Estimated by a model fitted to DFT

A complex of N replacing an O atom and Sn at a Hf site in HfO2 (space group Pca21) was studied in ML-estimated HSE06 (remark: shallow levels aren't counted), where its ε(+1/-1) measured down from the conduction band edge equals 4.18 eV.
The F_O-S_O pair in θ-Al2O3 was studied in ML-HSE06, where its pair binding energy (F_O(+1) + S_O(0) → F_O–S_O(+1)) equals 0.27 eV.
Within ML-estimated HSE06, an Al_Si substitution paired with Au on the Si site in silicon is found to have a E_B (neutral) of 1.33 eV.
Within ML-HSE06, Ca_i, q = +2 in bixbyite Sc2O3 is found to have a migration energy of 1.81 eV.
Within ML-predicted HSE06, one Y atom in place of a host Zr atom adjacent to the Li_Zr substitutional defect in monoclinic ZrO2 (space group P21/c) (remark: shallow levels aren't counted) is found to have a E(0/-1) − E_VBM of 1.13 eV.
Within surrogate HSE06, C on Si's site next to interstitial vanadium (V, which isn't a vacancy) in alpha-quartz SiO2 (space group P3221) is found to have a complex binding energy (C_Si^{0} + vanadium_i^{0} → (C_Si-vanadium_i)^{0}, positive means attraction) of 1.84 eV.
Ge on Hf's site next to Si on Zr's site in Hf0.5Zr0.5O2 in hafnia's polar orthorhombic form, with Hf and Zr in alternate (001) planes was studied in estimated HSE06, where its binding energy (positive if they attract) (Ge_Hf(0) + Si_Zr(0) → Ge_Hf–Si_Zr(0)) equals 0.55 eV.
Pt on interstitial sites [+2] in MoS2 (space group P63/mmc) (bulk 2H) was studied in ML-predicted r2SCAN, where its migration enthalpy equals 1.08 eV.
B on the Zn site next to substitutional Ge on the Ga sublattice in InGaZnO4 (space group P2/m) (an ordered alloy) was studied in surrogate HSE06, where its neutral complex dissociation energy equals -0.26 eV.
Diffusing W interstitials in the +3 charge state in GaAs (space group F-43m) (zinc-blende) was studied in ML-estimated r2SCAN, where its rate-limiting migration barrier equals 1.77 eV.
The Ni interstitial adjacent to vanadium on the Si site in 4H-silicon carbide (space group P6_3mc) was studied in surrogate HSE, where its binding energy (positive if they attract) (vanadium_Si(-1) + Ni_i(0) → vanadium_Si–Ni_i(-1)) equals 0.72 eV.
The Be_Mg-Mg_O pair in MgO (space group Fm-3m) was studied in ML-estimated HSE06, where its energy lowering upon pairing, Be_Mg(0) + Mg_O(0) → Be_Mg–Mg_O(0) equals 2.34 eV.
The Ti_Ga-Be_i pair in β-Ga2O3 (space group C2/m) was studied in ML-predicted HSE06 (remark: shallow levels aren't counted), where its transition level above valence band (+3/+2) equals 2.74 eV.
A magnesium atom occupying a carbon site paired with an extra, interstitial lithium atom in diamond was studied in ML-HSE06 (remark: shallow levels aren't counted), where its ε(+1/0) above the valence band maximum equals 1.39 eV.
P on Ge's site next to Te on Ge's site in diamond-cubic Ge (space group Fd-3m) was studied in ML-HSE06, where its pair binding energy for a Fermi level at mid-gap equals -0.41 eV.
Within estimated HSE06, a complex of C at an interstitial site and substitutional Ti on the O site at nearest-neighbour separation in anatase TiO2 is found to have a binding energy for Ti_O(0) + C_i(0) → Ti_O–C_i(0) of 1.97 eV.